Formula  Symmetry  Case  Method  Remark  Result
ScCr2Ge3  I4/mmm, No. 139  -  ML-DFT (PBEsol)  -  ΔH_f -0.28 eV per atom
hexagonal ZnS(10-10) [4H polytype] with a LuVO4(100) overlayer  -  -  ML-r²SCAN+rVV10 with HSE06 band edges  -  ΔE_v (LuVO4 relative to ZnS) -2.51 eV
Na2ZnIn2S5  Cm, No. 8  C_i defect  an ML model of the study of a defect (r²SCAN, against HSE06's band edges)  further charges may be stable  defect formation energy at mid-gap under the most favorable growth conditions 3.55 eV
Rh5ZnAl2  I4/mmm, No. 139  -  ML-DFT (r2SCAN)  -  plasma frequency ω_p 4.25 eV
MgS  P63mc, No. 186  N_S defect, growth conditions giving the lowest defect formation energy  ML-r²SCAN+rVV10 with HSE06 band edges  further charges may be stable  E_form (E_F at midgap) 1.49 eV
amorphous SiO2/HfO2 interface with 10.9×10¹⁴ niobium atoms per cm² added as an oxide layer  -  -  ML-DFT (r2SCAN)  a learned potential made the glass; this method failed a lab check; the HfO2 is largely crystalline  ΔV_T -0.238 V
Pm-3m LaPd3(100) on P2/c YTaO4(001)  -  -  ML-r²SCAN+rVV10  this method failed a lab check  work of separation W_sep 1.50 J/m2
ErMg4Ga7As8O28  Cm  -  ML-hybrid DFT (HSE06)  -  electronic contribution to the dielectric constant 3.27